{"formula": "molybdenum telluride (MoTe2)", "sg": "P63/mmc", "case": "niobium-for-molybdenum substitution", "xc": "ML-r²SCAN+rVV10 with HSE06 band edges", "remark": "further charges may be stable", "ε(0/-) − Ev [eV]": 0.15}
{"formula": "gallium carbide (Ga4C3)", "sg": "R-3m", "case": "carbon vacancy defect", "xc": "ML-DD-RSH-CAM", "remark": "further charges may be stable", "ε(0/-) − Ev [eV]": 1.24}
{"formula": "calcium tantalum fluoride (CaTaF7)", "sg": "Pa-3", "case": "interstitial fluorine", "xc": "ML-r²SCAN with HSE06 band edges", "remark": "further charges may be stable", "ε(0/-) − Ev [eV]": 2.68}
{"formula": "zinc vanadium oxide (Zn4V2O9)", "sg": "P21", "case": "lithium-for-zinc substitution", "xc": "ML-DD-RSH-CAM", "remark": "further charges may be stable", "ε(0/-) − Ev [eV]": 1.70}
{"formula": "In2O7Sb2Sr", "sg": "R32", "case": "tellurium-for-antimony substitution", "xc": "ML-DD-RSH-CAM", "remark": "further charges may be stable", "ε(0/-) − Ev [eV]": 4.22}
{"formula": "LiInTe2", "sg": "I-42d", "case": "Te vacancy", "xc": "ML-DD-RSH-CAM", "remark": "further charges may be stable", "ε(0/-) − Ev [eV]": 2.29}
{"formula": "C13H11Cl2NO4", "sg": "P-1", "case": "O vacancy", "xc": "ML-r²SCAN with HSE06 band edges", "remark": "further charges may be stable", "ε(0/-) − Ev [eV]": 3.05}
{"formula": "indium selenide (In6Se7)", "sg": "P21/m", "case": "phosphorus-for-selenium substitution", "xc": "ML-r²SCAN+rVV10 with HSE06 band edges", "remark": "further charges may be stable", "ε(0/-) − Ev [eV]": 0.00}
{"formula": "F7HK2Ti", "sg": "P21/m", "case": "fluorine vacancy defect", "xc": "ML-r²SCAN with HSE06 band edges", "remark": "further charges may be stable", "ε(0/-) − Ev [eV]": 7.04}
{"formula": "magnesium cadmium sulfide (MgCd3S4)", "sg": "P-43m", "case": "antisite cadmium on the magnesium sublattice", "xc": "ML-DD-RSH-CAM", "remark": "further charges may be stable", "ε(0/-) − Ev [eV]": 3.71}
{"formula": "HfNa2O8P2", "sg": "P-3", "case": "antisite hafnium on the phosphorus sublattice", "xc": "ML-r²SCAN with HSE06 band edges", "remark": "further charges may be stable", "ε(0/-) − Ev [eV]": 2.39}
{"formula": "hafnium selenide (HfSe3)", "sg": "P21/m", "case": "nitrogen-for-selenium substitution", "xc": "ML-HSE", "remark": "further charges may be stable", "ε(0/-) − Ev [eV]": 0.40}